Values estimated by a neural network for materials that may not exist:

| crystal | symmetry | case | functional | remark | result |
|---|---|---|---|---|---|
| Ge2SiSe4 | P2_12_12_1, #19 | (011) slab | ML-r2SCAN+rVV10 | - | E_vac − E_VBM 5.49 eV |
| potassium thallium mercury telluride (KTlHg2Te4) | I-42m, #121 | - | ML-r2SCAN+rVV10 | without LO-TO splitting | maximum zone-center phonon frequency (no LO-TO splitting) 157 1/cm |
| Rh(111) on B-ended HfB2(0001) (aluminium diboride structure) | - | - | ML-r2SCAN+rVV10 | this method failed a lab check | ideal work of separation (W_sep) 5.24 J m⁻² |
| titanium cobalt carbide (TiCo3C) | Pm-3m, #221 | - | ML-r2SCAN | - | elastic shear modulus 109 GPa |
| ferroelectric orthorhombic ZrO2(110) grown on rhombohedral B6P(10-11) | - | - | ML-r2SCAN+rVV10 with HSE06 band edges | - | VBM of ZrO2 relative to B6P -2.56 eV |
| magnesium copper phosphide (MgCu4P2) | P4_2/mnm, #136 | - | ML-r2SCAN | - | unscreened plasma frequency 3.30 eV |
| Rb3Mn4TlS6 | Cc | - | ML-r2SCAN and HSE06 | - | total (electronic + ionic) dielectric constant 10.5 |
| RhSi on ZnO(0001) | - | - | ML-r2SCAN | - | interfacial energy 0.66 J m⁻² |
| crystalline NbPt/a-Al2O3 gate stack | - | - | ML-r2SCAN | a learned potential made the glass; this method failed a lab check | EWF 4.52 eV |
| amorphous Cu87Ge9Zr4 oxide | - | - | ML-r2SCAN | a learned potential made the glass | dielectric constant κ (static) 13.3 |
| Ga9Sb7Se9 | P3, #143 | - | ML-HSEsol | - | electronic dielectric constant 8.4 |
| amorphous TeZrHfOxNy (Te:Zr:Hf = 55:23:22, O:N = 94:6) | - | - | ML-r2SCAN+rVV10 | a learned potential made the glass | modulus of elasticity in tension 68 GPa |
| amorphous Ga0.3Zn0.26Te0.44 | - | - | ML-r2SCAN+rVV10 | a learned potential made the glass | formation energy per atom -0.34 eV per atom |
| CaSn2O5 | Cmcm | - | ML-r2SCAN | without LO-TO splitting | maximum zone-center phonon frequency (no LO-TO splitting) 741 1/cm |
| SrScBO4 | Pnma, #62 | (010) slab | ML-r2SCAN | - | E_vac − E_VBM 4.93 eV |
| GaF3 | R-3c | (01-12) surface | ML-r2SCAN+rVV10 | - | surface energy 0.95 J m⁻² |
| lead palladium oxide (PbPd3O8) | P2/m, #10 | (001) slab | ML-r2SCAN | - | surface energy 0.75 J m⁻² |
| amorphous SiYOxNy (Si:Y = 84:16, O:N = 72:28) | - | - | an ML model of a learned potential | - | mass density 2.98 g/cm3 |
| Zn3(BO3)2 | C2/m, #12 | (001) slab | ML-r2SCAN+rVV10 | - | E_vac − E_VBM 6.66 eV |
| Mg-Pb compound MgPb2 | P6_3/mmc, #194 | - | ML-r2SCAN | - | unscreened plasma frequency 5.53 eV |
| potassium uranium oxide (K4UO5) | I4/m, #87 | - | ML-HSE06 | - | electronic dielectric constant 2.98 |
| tin oxide (SnO2) | Pbcn, #60 | Cr substitutional on Sn | ML-HSE06 | further charges may be stable | (+/0) donor level above the valence band 1.09 eV |
| titanium rhodium antimonide (Ti6RhSb) | Pm-3, #200 | (201) slab | ML-r2SCAN | - | surface energy 1.90 J m⁻² |
| C10H10F2O6 | P-1, #2 | - | ML-HSE06 | - | electronic dielectric constant 2.45 |
| Pm-3m NbIr3(110) on P63/mmc MoS2(0001) | - | - | ML-r2SCAN+rVV10 | this method failed a lab check | separation work 1.78 J m⁻² |
| strontium calcium zinc phosphide (SrCaZnP2) | Cmc2_1, #36 | La substitutional on Ca | ML-HSE06 | further charges may be stable | (+/0) donor level above the valence band 1.00 eV |
| Na2I3O8(IO3) | P6_3, #173 | (10-10) slab | ML-r2SCAN | - | E_vac − E_VBM 7.34 eV |
| TiNi2Ga on InGaAs2(001) | - | - | ML-r2SCAN with HSE06 band edges | this method failed a lab check | n-type Schottky barrier height -0.20 eV |
| monolayer PdS2 contacted by Pt(100) | - | - | ML-r2SCAN+rVV10 with HSE06 band edges | this method failed a lab check | n-type Schottky barrier height 0.73 eV |
| Ba-Zn-Ga compound Ba2Zn3Ga5 | P-4m2, #115 | - | ML-r2SCAN+rVV10 | - | K_0 55 GPa |
| orthorhombic LaFeO3(100)/zinc-blende BeTe(110) stack | - | - | ML-r2SCAN+rVV10 | this method failed a lab check | separation work 1.61 J m⁻² |
| crystalline Ni3CuC4/a-ZrO2 gate stack | - | - | ML-r2SCAN | a learned potential made the glass | unrelaxed work of separation 1.59 J m⁻² |